## trigonal GeO$_{2}$ (space group P3$_{2}$21, trigonal), Hf on the Ge site (Hf$_{\mathrm{Ge}}$), at the allowed chemical potentials that minimize its formation energy
ML-r2SCAN with HSE06 band edges results
remark: further charges may be stable
defect formation energy of the 0 charge state for E$_{F}$ at the valence band edge: 0.99 eV

## SrZn3O4 (space group Cm), Ag on Zn's site, in the growth that favours it most
ML-r2SCAN with HSE06 band edges results
remark: further charges may be stable
defect formation energy of the 0 charge state for E$_{F}$ at the valence band edge: 1.29 eV

## monoclinic Al$_{2}$Ag$_{2}$Te$_{3}$O (space group C2, monoclinic), Te-on-O antisite defect (Te$_{\mathrm{O}}$), at the allowed chemical potentials that minimize its formation energy
ML-r2SCAN+rVV10 with HSE06 band edges results
remark: further charges may be stable
defect formation energy of the 0 charge state for E$_{F}$ at the valence band edge: 1.28 eV

## orthorhombic Ga$_{2}$MgGeP$_{4}$ (space group Pmn2$_{1}$, orthorhombic), N on the P site (N$_{\mathrm{P}}$), at the allowed chemical potentials that minimize its formation energy
ML-r2SCAN with HSE06 band edges results
remark: further charges may be stable
defect formation energy of the 0 charge state for E$_{F}$ at the valence band edge: 1.53 eV

## monoclinic AgScTeS (space group P2$_{1}$/c, monoclinic), S-on-Te antisite defect (S$_{\mathrm{Te}}$), at the allowed chemical potentials that minimize its formation energy
ML-r2SCAN with HSE06 band edges results
remark: further charges may be stable
defect formation energy of the 0 charge state for E$_{F}$ at the valence band edge: 0.20 eV

## tetragonal AlInCu$_{2}$Te$_{4}$ (space group I$\bar{4}$2m, tetragonal), Mg on the Al site (Mg$_{\mathrm{Al}}$), at the allowed chemical potentials that minimize its formation energy
ML-r2SCAN+rVV10 with HSE06 band edges results
remark: further charges may be stable
defect formation energy of the 0 charge state for E$_{F}$ at the valence band edge: 0.68 eV

## trigonal Ti$_{3}$ZrZn$_{4}$N$_{8}$ (space group P3m1, trigonal), N vacancy (V$_{\mathrm{N}}$), at the allowed chemical potentials that minimize its formation energy
ML-r2SCAN with HSE06 band edges results
remark: further charges may be stable
defect formation energy of the 0 charge state for E$_{F}$ at the valence band edge: 1.71 eV

## trigonal Pt$_{2}$KO$_{3}$ (space group P$\bar{3}$m1, trigonal), As on the O site (As$_{\mathrm{O}}$), at the allowed chemical potentials that minimize its formation energy
ML-r2SCAN with HSE06 band edges results
remark: further charges may be stable
defect formation energy of the 0 charge state for E$_{F}$ at the valence band edge: 2.86 eV

## tetragonal Zn$_{4}$Ba$_{4}$As$_{3}$I$_{3}$F$_{4}$ (space group P4/nmm, tetragonal), Sn on the As site (Sn$_{\mathrm{As}}$), at the allowed chemical potentials that minimize its formation energy
ML-r2SCAN with HSE06 band edges results
remark: further charges may be stable
defect formation energy of the 0 charge state for E$_{F}$ at the valence band edge: 1.10 eV

## Ca4Si2O7F2 (space group P21/c), Mn on Ca's site, in the growth that favours it most
ML-r2SCAN with HSE06 band edges results
remark: further charges may be stable
defect formation energy of the 0 charge state for E$_{F}$ at the valence band edge: 0.23 eV

## triclinic K$_{3}$Cs$_{3}$B$_{2}$Te$_{3}$S$_{3}$ (space group P1, triclinic), B interstitial (B$_{\mathrm{i}}$), at the allowed chemical potentials that minimize its formation energy
ML-r2SCAN+rVV10 with HSE06 band edges results
remark: further charges may be stable
defect formation energy of the 0 charge state for E$_{F}$ at the valence band edge: 3.12 eV

## orthorhombic SnNa$_{2}$GeS$_{4}$ (space group Pmn2$_{1}$, orthorhombic), Al on the Ge site (Al$_{\mathrm{Ge}}$), at the allowed chemical potentials that minimize its formation energy
ML-r2SCAN with HSE06 band edges results
remark: further charges may be stable
defect formation energy of the 0 charge state for E$_{F}$ at the valence band edge: 0.98 eV

## TiAs2O7 (space group C2/c), Al on Ti's site, in the growth that favours it most
ML-r2SCAN with HSE06 band edges results
remark: further charges may be stable
defect formation energy of the 0 charge state for E$_{F}$ at the valence band edge: 1.84 eV

## cubic BeSe (space group F$\bar{4}$3m, cubic), Ni on the Se site (Ni$_{\mathrm{Se}}$), at the allowed chemical potentials that minimize its formation energy
ML-r2SCAN with HSE06 band edges results
remark: further charges may be stable
defect formation energy of the 0 charge state for E$_{F}$ at the valence band edge: 3.03 eV

## Zn3SeS2 (space group Cc), P on Se's site, in the growth that favours it most
ML-r2SCAN with HSE06 band edges results
remark: further charges may be stable
defect formation energy of the 0 charge state for E$_{F}$ at the valence band edge: 1.33 eV

## beta-BeO, Mg on the Be site (Mg$_{\mathrm{Be}}$), at the allowed chemical potentials that minimize its formation energy
ML-r2SCAN with HSE06 band edges results
remark: further charges may be stable
defect formation energy of the 0 charge state for E$_{F}$ at the valence band edge: 1.61 eV

## hexagonal CdS (space group P6$_{3}$mc, hexagonal), H on the S site (H$_{\mathrm{S}}$), at the allowed chemical potentials that minimize its formation energy
ML-r2SCAN+rVV10 with HSE06 band edges results
remark: further charges may be stable
defect formation energy of the 0 charge state for E$_{F}$ at the valence band edge: 2.24 eV

## tetragonal Hf$_{3}$Ba$_{4}$O$_{10}$ (space group I4/mmm, tetragonal), N on the O site (N$_{\mathrm{O}}$), at the allowed chemical potentials that minimize its formation energy
ML-r2SCAN with HSE06 band edges results
remark: further charges may be stable
defect formation energy of the 0 charge state for E$_{F}$ at the valence band edge: 1.73 eV

## SrAl2O4 (space group P63), Si on Al's site, in the growth that favours it most
ML-r2SCAN with HSE06 band edges results
remark: further charges may be stable
defect formation energy of the 0 charge state for E$_{F}$ at the valence band edge: 1.80 eV

## monoclinic BiSe$_{2}$ (space group C2/m, monoclinic), O on the Se site (O$_{\mathrm{Se}}$), at the allowed chemical potentials that minimize its formation energy
ML-r2SCAN+rVV10 with HSE06 band edges results
remark: further charges may be stable
defect formation energy of the 0 charge state for E$_{F}$ at the valence band edge: 0.87 eV

## ZnSn2O3 (space group Pnma), Zn vacancy, in the growth that favours it most
ML-r2SCAN with HSE06 band edges results
remark: further charges may be stable
defect formation energy of the 0 charge state for E$_{F}$ at the valence band edge: 2.33 eV

## Zn2SeS (space group R3m), Sr on Se's site, in the growth that favours it most
ML-r2SCAN with HSE06 band edges results
remark: further charges may be stable
defect formation energy of the 0 charge state for E$_{F}$ at the valence band edge: 3.80 eV

## orthorhombic ordered In$_{0.2}$Al$_{0.8}$P (space group Imm2, orthorhombic), Al-on-In antisite defect (Al$_{\mathrm{In}}$), at the allowed chemical potentials that minimize its formation energy
ML-r2SCAN with HSE06 band edges results
remark: further charges may be stable
defect formation energy of the 0 charge state for E$_{F}$ at the valence band edge: -0.05 eV

## orthorhombic Bi$_{2}$O$_{3}$ (space group Pnma, orthorhombic), O-on-Bi antisite defect (O$_{\mathrm{Bi}}$), at the allowed chemical potentials that minimize its formation energy
ML-r2SCAN+rVV10 with HSE06 band edges results
remark: further charges may be stable
defect formation energy of the 0 charge state for E$_{F}$ at the valence band edge: 3.13 eV